Output of a DFT surrogate.

With ML-r²SCAN+rVV10, we obtain for the rhombohedral NaTmS2(10-14)/TiO2(100) [P42/mnm] interface a dipole potential step across the interface of -0.7 eV.
With ML-r²SCAN+rVV10, we obtain for the orthorhombic PbBi2S4(100)/tetragonal Ba2SnO4(001) interface a dipole potential step across the interface of 2.0 eV.